Output of a DFT surrogate for materials that may not exist:

Task: estimate the ML-r2SCAN with HSE06 band edges result for ScH2 on top of InAlAs2 (110) (remark: this method failed a lab check).
Answer: electron barrier 0.33 eV

Task: estimate the ML-r2SCAN with HSE06 band edges result for Fe_Al in ordered In0.25Al0.75As [P-43m] (in the growth environment that most promotes this defect) (remark: further charges may be stable).
Answer: formation energy with Fermi level in mid gap 1.00 eV

Task: estimate the ML-r2SCAN meta-GGA result for Vac_O^{×} in Nb2V3I5O25 [R3m] (in the oxygen-rich limit).
Answer: formation energy 1.30 eV

Q: What does ML-HSE06 hybrid DFT give for K3CaBi2TeF13 [C2221]?
A: The electronic permittivity is 2.42.

Q: What does ML-r2SCAN meta-GGA give for AuW in contact with Al2O3 (remark: a learned potential made the glass; this method failed a lab check)?
A: The effective work function is 4.56 eV.

Task: estimate the ML-HSE06 hybrid DFT result for CaMgPF6 [P-31c].
Answer: predicted band gap 3.47 eV

Q: What does ML-DFT (PBEsol) give for GaCo2NiMo [P-3m1]?
A: The phonon-limited resistivity at 300 K is 45.8 μΩ cm.

Q: What does ML-HSE06+SOC give for the interface of Ga0.1875In0.8125As with Hg0.5Zn0.5S0.875Se0.125, coherently strained to (001)-oriented InP (remark: this method failed a lab check)?
A: The hole barrier from the first layer into the second is 0.80 eV.

Q: What does ML-r2SCANh give for Ba2Hf7SiO24 [R-3c]?
A: The formation energy is -2.93 eV per atom.

Task: estimate the ML-r2SCAN meta-GGA result for largely disordered PtY in contact with HfO2, with 2 O/nm² at the interface (remark: a learned potential made the glass).
Answer: unrelaxed work of separation 3.81 J/m²

Task: estimate the ML-r2SCAN meta-GGA result for Mg6Ta3Sb2N3 [Immm].
Answer: bulk modulus 97 GPa

Q: What does ML-r2SCAN with HSE06 band edges give for N_Se in TlPt2Se3 [P-3m1] (in the growth environment that most promotes this defect) (remark: further charges may be stable)?
A: The formation energy with Fermi level in mid gap is 3.18 eV.

Q: What does ML-r2SCAN+rVV10 with HSE06 band edges give for GdGaO3 (001) [Pnma] contacted by Pt (111) [Fm-3m] (remark: this method failed a lab check; 4f levels left out)?
A: The electron barrier is 3.13 eV.

Q: What does ML-DD-RSH-CAM give for Rh_Ca in CaGeO3 [I41/a] (remark: further charges may be stable)?
A: The transition level above valence band (0/-1) is 5.96 eV.

Task: estimate the ML-r2SCAN meta-GGA result for a C9H9Cl2NO(001) slab [P-1].
Answer: surface energy 0.05 J/m²

Q: What does ML-r2SCAN+rVV10 with HSE06 band edges give for I4/mcm Mo5Si3(110) on I4/mmm Ba4Sb2O(101) (remark: this method failed a lab check)?
A: The electron barrier is 0.06 eV.